{"compound": "Au1 Cu2 O6 W1", "space_group": "C2/c, monoclinic", "method": "ML-r2SCAN", "ΔEf [eV per atom]": -1.13}
{"compound": "P4/mbm V3B2(100) on P63/mmc K3Sb(10-11)", "method": "ML-r²SCAN+rVV10 with HSE06 band edges", "remark": "this method failed a lab check", "Schottky barrier height for electrons [eV]": -0.35}
{"compound": "C2H6Cl4OTe", "space_group": "P2_1/c, monoclinic", "method": "ML-r²SCAN+rVV10", "effective mass of holes [m_0]": 2.97}
{"compound": "Au1 Na3 O3", "space_group": "P4_2/mnm, tetragonal", "method": "ML-r2SCAN", "effective mass of holes [m_0]": 4.8}
{"compound": "O in the Pd matrix (T = 700 K)", "method": "ML-r2SCAN", "free energy change per solute atom on segregation from the bulk to grain boundaries [eV]": -0.53}
{"compound": "MgZrN2", "space_group": "C222", "method": "ML-DD-r²SCANH with spin-orbit coupling", "estimated band gap [eV]": 2.01}
{"compound": "At2 Bi3 Li1 O4", "space_group": "Amm2, orthorhombic", "method": "ML-r²SCANh", "estimated band gap [eV]": 2.09}
{"compound": "interface of Al0.625Ga0.375N with In0.1875Al0.375Ga0.4375N, coherently strained to (10−10)-oriented ZnO", "method": "ML-HSE06 + SOC", "remark": "this method failed a lab check", "electron barrier from Al0.625Ga0.375N into In0.1875Al0.375Ga0.4375N [eV]": -0.69}